Ag4MoO5 (I-4)
functional: ML-r2SCAN+U+rVV10
ΔE_f: -0.9 eV atom⁻¹

non-crystalline Si0.69Y0.31O0.72N0.75
functional: ML-r2SCAN+rVV10
remark: a learned potential made the glass
Young's modulus: 138 GPa